Estimates, from a fitted model

Columns: ML-estimated enthalpy of formation [eV/at.]; ML-estimated melting point [kelvin]; ML-estimated coefficient of thermal conductivity [W/(cm K)]; ML-estimated bulk modulus K [gigapascals]; ML-estimated polycrystalline shear modulus [GPa]
YLa$_{3}$BaO$_{7}$ is -3.65 2381 0.0138 111 54
Pd$_{8}$Cr$_{2}$S is -0.22 1402 0.141 164 57
CeTeF (P63/mmc) is -2.93 1843 0.0212 67 33.3
Cd6Ni5 is -0.08 1078 0.65 111 42.7
NbNa$_{2}$BrO$_{6}$ is -1.59 940 0.0126 41.2 23.8
NbMg is 0.06 1514 0.331 83 41.7
SrMnGa2Se5 is -1.11 1201 0.0086 38.9 18.9
Ce2SiNi9 is -0.43 1576 0.085 148 64
AsCrOF$_{9}$ is -2.10 313 0.0122 11.7 7.7
RhNb$_{5}$ is -0.18 2026 0.307 198 60
Bi11.2Sm2.8ReO24.5 is -1.78 1325 0.0096 71 33.1
OsBi$_{3}$ (Pnma) is 0.13 954 0.0301 66 26.6
Au$_{6}$Al$_{23}$Y$_{4}$ is -0.51 1402 0.303 98 55
WZn$_{3}$N$_{4}$ is -0.37 1700 0.108 154 64
Al$_{4}$O$_{8}$Zr is -3.52 2244 0.0492 175 98
Y$_{6}$Rb$_{8}$Ge$_{5}$O$_{23}$ is -2.74 1728 0.0207 70 36.6
HoP2 is -1.18 1760 0.0318 89 56
FeH$_{2}$NO$_{5}$ is -0.88 589 0.0252 35.7 19.5
Pd$_{9}$GaLa$_{2}$ is -0.69 1685 0.280 133 52
PH3 (P63) is 0.02 204 0.053 4.65 3.99
Ni$_{2}$GeN is -0.18 1144 0.265 171 66
AuAg$_{3}$O$_{2}$ is -0.16 1048 0.0202 75 7.4
ReAl$_{3}$Gd$_{3}$Nd$_{3}$O$_{17}$ is -3.43 1965 0.0235 155 70
Co$_{3}$MgBr$_{8}$ is -0.95 779 0.0165 17.7 9.4
TaSr$_{5}$Sb$_{5}$ is -0.98 1591 0.0109 36.7 20.2
La2Mg (Pnma) is -0.10 978 0.069 30.1 15.2
Cs$_{3}$B$_{20}$ (Cmmm) is -0.11 2126 0.339 125 107
Ag$_{0.56}$Pd$_{0.44}$ is -0.09 1354 1.80 141 43.3
PtBr$_{2}$ is -0.32 677 0.0378 18.6 8.7
NdPrO$_{3}$ is -3.73 2387 0.0203 138 59
Zr$_{4}$LaSr$_{2}$NaO$_{12}$ is -3.59 2343 0.0194 150 83
V2Zn2Os2O11 is -1.73 1399 0.0347 142 49.6